| Formula | Space group | System | Method | Remark | Result |
|---|---|---|---|---|---|
| AlAs/GaAs0.4375Sb0.5625 on InP0.9375Sb0.0625(110) | - | - | ML-HSE06 + spin-orbit coupling | this method failed a lab check | conduction band offset ΔE_c (positive if lower in the first layer) -0.21 eV |
| V₂Zr₂C₃ | C2/m, #12 | - | ML-DFT (PBEsol) | - | elastic shear modulus 137 GPa |
| Ag₂HfTe₃ | C2/m, #12 | (20-1) surface | ML-r2SCAN+rVV10 | - | E_surf 0.34 J m⁻² |
| KNa₂In₃Cl₆ | C2/m, #12 | - | ML-r2SCAN+rVV10 | - | conduction-band effective mass 0.58 m_e |
| monolayer MoS₂/Bi (0001) interface | - | - | ML-r2SCAN+rVV10 with HSE06 band edges | this method failed a lab check | n-type SBH 0.18 eV |
| Al0.3125Ga0.6875As/In0.3125Al0.6875As0.75P0.25 on Si0.34375Ge0.65625(001) | - | - | ML-HSE06 + spin-orbit coupling | this method failed a lab check | valence band offset ΔE_v (positive if lower in the second layer) 0.21 eV |
| SrCaSm4Pt2O10 | P4/mbm | interstitial O, in the growth that favours it most | ML-r2SCAN with HSE06 band edges | further charges may be stable | formation energy with the Fermi level at midgap 0.76 eV |
| Ti2AlN on β-Ga2O3(001) | - | - | ML-r2SCAN with HSE06 band edges | this method failed a lab check | n-type SBH -0.21 eV |
| TiAu₂ | P6/mmm, #191 | (11-20) surface | ML-DFT (r2SCAN) | - | WF 4.83 eV |
| Sb3Mg on amorphous HfO2 | - | - | ML-DFT (r2SCAN) | a learned potential made the glass | ideal work of separation with unrelaxed surfaces 1.47 J m⁻² |
| Pd₂BiAl | P-6m2, #187 | - | ML-DFT (r2SCAN) | - | bulk modulus 117 GPa |
| CaIn₂Si₂O₈ | P6/mcc, #192 | - | ML-DFT (r2SCAN) | - | conduction-band effective mass 0.43 m_e |
| NaCrSnSe₄ | Pm, #6 | - | ML-r2SCAN+rVV10 | - | effective mass of holes 0.85 m_e |
| NiGa/AlP (110) interface | - | - | ML-r2SCAN with HSE06 band edges | this method failed a lab check | n-type SBH 0.81 eV |
| Ca₂SrP₂ | Cmc2₁, #36 | - | ML-DFT (r2SCAN) | without LO-TO splitting | maximum zone-center phonon frequency (no LO-TO splitting) 294 cm⁻¹ |
| amorphous Sc₀.₅₃Si₀.₄₇O₁.₇₃₅ | - | - | an ML model of a learned potential | - | volumetric mass density 3.03 g/cc |